Machine-learning estimates for real and hypothetical materials (not first-principles results).

Q: What does ML-DFT (r2SCAN) give for a neutral vacancy on the S sublattice (V(S)) in Zn4P6N12S [I-43m] (S-rich limit)?
A: The unrelaxed formation energy E_f is 5.00 eV.

Q: What does ML-DFT (r2SCAN) give for Ag2MgSnSe4 [Pmn2_1]?
A: The non-SOC r2SCAN band gap is 0.64 eV.